Surrogate-model predictions

We ran surrogate r²SCAN+rVV10 on a ZrRh<sub>3</sub> (110)/cubic PbTiO<sub>3</sub> (110) stack (remark: this method failed a lab check: work of separation) and found that its work of separation is 2.82 J/m². When a cubic BN (100)/tetragonal ZrO<sub>2</sub> (001) stack is calculated with surrogate r²SCAN+rVV10, the work of separation is 4.45 J/m². When a TaN (10-10) (P-62m)/Ta<sub>6</sub>S (001) stack is calculated with surrogate r²SCAN+rVV10, the work of separation is 4.44 J/m². We ran surrogate r²SCAN+rVV10 on a HoAs (100)/ZrTe<sub>2</sub> (0001) stack and found that its work of separation is 0.51 J/m². When a Nb<sub>3</sub>Al<sub>2</sub>C (100)/TiSi<sub>2</sub> (010) (Cmcm) stack is calculated with surrogate r²SCAN+rVV10, the work of separation is 3.95 J/m². When a Ti<sub>3</sub>AlC<sub>2</sub> (0001)/SnSe (100) (Pnma) stack is calculated with surrogate r²SCAN+rVV10 (remark: this method failed a lab check: work of separation), the work of separation is 2.82 J/m². When a Ti<sub>2</sub>InN (10-10)/SnTe (100) stack is calculated with surrogate r²SCAN+rVV10 (remark: this method failed a lab check: work of separation), the work of separation is 0.75 J/m². When a BaSe (100)/CaBr<sub>2</sub> (100) stack is calculated with surrogate r²SCAN+rVV10, the work of separation is 0.19 J/m². We ran surrogate r²SCAN+rVV10 on a Zr (10-10)/Nb<sub>2</sub>Se<sub>3</sub> (10-1) stack and found that its work of separation is 2.3 J/m². When Pm-3m TiRe(110) on Fm-3m Ag(110) is calculated with surrogate r²SCAN+rVV10, the work of separation is 2.9 J/m². We ran surrogate r²SCAN+rVV10 on Pm-3m BaNbO3(100) on Fm-3m LiCl(100) (remark: this method failed a lab check: work of separation) and found that its work of separation is 0.83 J/m². When a Nb<sub>3</sub>S<sub>4</sub> (10-10)/GdNbO<sub>4</sub> (110) stack is calculated with surrogate r²SCAN+rVV10 (remark: this method failed a lab check: work of separation), the work of separation is 1.58 J/m². We ran surrogate r²SCAN+rVV10 on a ZrB<sub>2</sub> (10-11)/Cr<sub>3</sub>Si (111) stack and found that its work of separation is 4.1 J/m². When a ScPt<sub>3</sub> (100)/Zr<sub>3</sub>Al<sub>3</sub>C<sub>5</sub> (0001) stack is calculated with surrogate r²SCAN+rVV10, the work of separation is 4.23 J/m². We ran surrogate r²SCAN+rVV10 on Pm-3m BaNbO3(100) on Pnma LaYO3(001) (remark: this method failed a lab check: work of separation) and found that its work of separation is 1.61 J/m². When Ca (001) on a PdCoO<sub>2</sub> (01−12) substrate is calculated with surrogate r²SCAN+rVV10 (remark: this method has passed no lab check, and failed one on pairs that react), the work of separation is 2.54 J/m². We ran surrogate r²SCAN+rVV10 on a ScPdSb (110)/SiC<sub>2</sub>N<sub>4</sub> (100) stack and found that its work of separation is 1.27 J/m². We ran surrogate r²SCAN+rVV10 on a BaS (100)/AlInP<sub>2</sub> (001) [zincblende (100)] stack and found that its work of separation is 0.68 J/m². When a Ni<sub>3</sub>Si (100)/ThNi<sub>2</sub> (0001) stack is calculated with surrogate r²SCAN+rVV10, the work of separation is 4.53 J/m². When P-62m Pd2Ge(10-10) on Fm-3m TiN(100) is calculated with surrogate r²SCAN+rVV10, the work of separation is 1.92 J/m². We ran surrogate r²SCAN+rVV10 on a Mg (0001)/FePd (001) stack and found that its work of separation is 2.96 J/m². When a TaSb<sub>2</sub> (001)/LaMg<sub>3</sub> (111) stack is calculated with surrogate r²SCAN+rVV10, the work of separation is 2.69 J/m². We ran surrogate r²SCAN+rVV10 on a Ti<sub>5</sub>Se<sub>4</sub> (110)/NdCd (100) stack and found that its work of separation is 1.65 J/m². We ran surrogate r²SCAN+rVV10 on a Ru<sub>7</sub>B<sub>3</sub> (10-10)/LaSn<sub>3</sub> (100) stack and found that its work of separation is 3.1 J/m². We ran surrogate r²SCAN+rVV10 on I-42m Cu2CdSiTe4(110) on P21/c As2Se3(010) and found that its work of separation is 0.32 J/m². When a Cs (110)/LiO (11-20) stack is calculated with surrogate r²SCAN+rVV10 (remark: this method failed a lab check: work of separation), the work of separation is 0.71 J/m². When a VIr<sub>3</sub> (110)/Te<sub>2</sub>O<sub>5</sub> (001) stack is calculated with surrogate r²SCAN+rVV10 (remark: this method failed a lab check: work of separation), the work of separation is 2.81 J/m². When a Cd (10-11)/ScAl<sub>3</sub> (100) stack is calculated with surrogate r²SCAN+rVV10, the work of separation is 1.7 J/m². We ran surrogate r²SCAN+rVV10 on Au (111) on a TiSi-terminated Ti<sub>5</sub>Si<sub>3</sub> (0001) substrate (remark: this method has passed no lab check, and failed one on pairs that react) and found that its work of separation is 2.58 J/m². We ran surrogate r²SCAN+rVV10 on a Ti<sub>2</sub>C (100)/cubic CsPbBr<sub>3</sub> (100) stack (remark: this method failed a lab check: work of separation) and found that its work of separation is 1.32 J/m². We ran surrogate r²SCAN+rVV10 on Al (001) on a NiGe (111) substrate (remark: this method has passed no lab check, and failed one on pairs that react) and found that its work of separation is 2.14 J/m². When a La<sub>2</sub>TiO<sub>5</sub> (100)/Sb<sub>2</sub>S<sub>3</sub> (100) stack is calculated with surrogate r²SCAN+rVV10, the work of separation is 0.89 J/m².